{"formula": "cubic Au", "sg": "Fm-3m, #225", "case": "dilute Ge solute", "xc": "ML-DFT-r2SCAN", "impurity solution energy relative to its pure element [eV]": 0.65}
{"formula": "Re", "sg": "P63/mmc", "case": "dilute Sb solute", "xc": "ML-DFT-r2SCAN", "impurity solution energy relative to its pure element [eV]": 1.67}
{"formula": "Mo", "sg": "Im-3m", "case": "dilute Mg solute", "xc": "ML-DFT-r2SCAN", "impurity solution energy relative to its pure element [eV]": 0.80}
{"formula": "Cr", "sg": "P63/mmc", "case": "dilute Y solute", "xc": "ML-DFT-r2SCAN", "impurity solution energy relative to its pure element [eV]": 2.90}